At the ML-r²SCAN + spin-orbit coupling level, SrCa3Si2 in P2_1/m, monoclinic shows a valence-band spin-splitting coefficient α of 0.0000 eV Å.
At the ML-r²SCAN + spin-orbit coupling level, CaPbI4 in C2/m, monoclinic shows a valence-band spin-splitting coefficient α of 0.0000 eV Å.
According to ML-r²SCAN + spin-orbit coupling, RbO4H4F in Pbca, orthorhombic has a valence-band spin-splitting coefficient α of 0.0000 eV Å.
At the ML-r²SCAN + spin-orbit coupling level, Ba4Fe4AgSbO13 in Cm, monoclinic shows a valence-band spin-splitting coefficient α of 0.0926 eV Å.